According to an ML model of a learned potential, melt-quenched amorphous Si$_{0.92}$Mg$_{0.08}$O$_{1.396}$N$_{0.349}$ has a mass density (ρ) of 2.46 g/cc.
At the ML model of a learned potential level, melt-quenched amorphous 61SiO$_{2}$·39TiO$_{2}$ shows a mass density (ρ) of 2.71 g/cc.
According to an ML model of a learned potential, melt-quenched amorphous Si$_{0.46}$La$_{0.41}$Ta$_{0.13}$O$_{1.353}$N$_{0.338}$ has a mass density (ρ) of 5.15 g/cc.
According to an ML model of a learned potential, melt-quenched amorphous As$_{36}$Sb$_{16}$Se$_{48}$ has a mass density (ρ) of 4.63 g/cc.
At the ML model of a learned potential level, melt-quenched amorphous As$_{31}$Te$_{34}$S$_{35}$ shows a mass density (ρ) of 4.28 g/cc.
According to an ML model of a learned potential, melt-quenched amorphous Ge$_{12}$Sb$_{15}$Si$_{7}$Se$_{26}$S$_{40}$ has a mass density (ρ) of 3.43 g/cc.
According to an ML model of a learned potential, melt-quenched amorphous 39.9Ga$_{2}$O$_{3}$-51.7SiO$_{2}$-8.4SrO (mol%) has a mass density (ρ) of 3.37 g/cc.
At the ML model of a learned potential level, amorphous Si87La13 oxynitride with 20% N shows a mass density (ρ) of 3.00 g/cc.
According to an ML model of a learned potential, melt-quenched amorphous 35.2La$_{2}$O$_{3}$-28.7Y$_{2}$O$_{3}$-23SiO$_{2}$-13.1TiO$_{2}$ (mol%) has a mass density (ρ) of 5.22 g/cc.
According to an ML model of a learned potential, amorphous Si71Sc19Y10 oxide has a mass density (ρ) of 2.72 g/cc.
At the ML model of a learned potential level, melt-quenched amorphous Si$_{12}$Sb$_{4}$Se$_{84}$ shows a mass density (ρ) of 3.86 g/cc.
According to an ML model of a learned potential, melt-quenched amorphous As$_{40}$Ge$_{20}$Si$_{5}$Te$_{29}$Se$_{6}$ has a mass density (ρ) of 4.86 g/cc.
At the ML model of a learned potential level, amorphous Mg65Si35 oxynitride with 21% N shows a mass density (ρ) of 2.83 g/cc.
According to an ML model of a learned potential, melt-quenched amorphous Sb$_{14}$Ge$_{7}$Se$_{79}$ has a mass density (ρ) of 4.52 g/cc.
At the ML model of a learned potential level, melt-quenched amorphous 60.5Al$_{2}$O$_{3}$-31.9SiO$_{2}$-7.6Y$_{2}$O$_{3}$ (mol%) shows a mass density (ρ) of 3.03 g/cc.
At the ML model of a learned potential level, melt-quenched amorphous Si$_{0.64}$La$_{0.21}$Mg$_{0.15}$O$_{1.248}$N$_{0.332}$ shows a mass density (ρ) of 3.60 g/cc.
At the ML model of a learned potential level, melt-quenched amorphous 33.3Y$_{2}$O$_{3}$-40SiO$_{2}$-26.7TiO$_{2}$ (mol%) shows a mass density (ρ) of 4.22 g/cc.
At the ML model of a learned potential level, melt-quenched amorphous 87.6SiO$_{2}$-9.6Ta$_{2}$O$_{5}$-2.8Y$_{2}$O$_{3}$ (mol%) shows a mass density (ρ) of 3.16 g/cc.
According to an ML model of a learned potential, melt-quenched amorphous As$_{16}$Ge$_{48}$S$_{25}$Se$_{11}$ has a mass density (ρ) of 4.19 g/cc.
According to an ML model of a learned potential, melt-quenched amorphous Si$_{11}$Se$_{54}$Te$_{35}$ has a mass density (ρ) of 4.47 g/cc.
According to an ML model of a learned potential, melt-quenched amorphous 39.6La$_{2}$O$_{3}$-50.7SiO$_{2}$-5.2Sc$_{2}$O$_{3}$-4.5Al$_{2}$O$_{3}$ (mol%) has a mass density (ρ) of 4.84 g/cc.
At the ML model of a learned potential level, melt-quenched amorphous Si$_{0.61}$Al$_{0.3}$Ti$_{0.09}$O$_{0.925}$N$_{0.617}$ shows a mass density (ρ) of 2.82 g/cc.
According to an ML model of a learned potential, amorphous Si76La12Ti12 oxynitride with 19% N has a mass density (ρ) of 3.06 g/cc.
At the ML model of a learned potential level, amorphous Sb7Ga5Se88 shows a mass density (ρ) of 4.37 g/cc.
According to an ML model of a learned potential, amorphous Ge22Si22As12S37Se7 has a mass density (ρ) of 2.89 g/cc.
At the ML model of a learned potential level, melt-quenched amorphous As$_{45}$Si$_{10}$Te$_{45}$ shows a mass density (ρ) of 4.93 g/cc.
At the ML model of a learned potential level, melt-quenched amorphous Si$_{0.63}$Ta$_{0.23}$Sc$_{0.14}$O$_{1.154}$N$_{0.594}$ shows a mass density (ρ) of 4.16 g/cc.
At the ML model of a learned potential level, melt-quenched amorphous Te$_{20}$Sb$_{17}$Si$_{25}$S$_{38}$ shows a mass density (ρ) of 3.22 g/cc.
According to an ML model of a learned potential, melt-quenched amorphous 88SiO$_{2}$-12SrO (mol%) has a mass density (ρ) of 2.48 g/cc.
At the ML model of a learned potential level, amorphous Sb74Ta26 oxynitride with 26% N shows a mass density (ρ) of 5.76 g/cc.
At the ML model of a learned potential level, melt-quenched amorphous Si$_{0.61}$Y$_{0.33}$Sc$_{0.06}$O$_{1.673}$N$_{0.088}$ shows a mass density (ρ) of 3.39 g/cc.
According to an ML model of a learned potential, melt-quenched amorphous 60.2SrO-32.3SiO$_{2}$-7.5La$_{2}$O$_{3}$ (mol%) has a mass density (ρ) of 4.27 g/cc.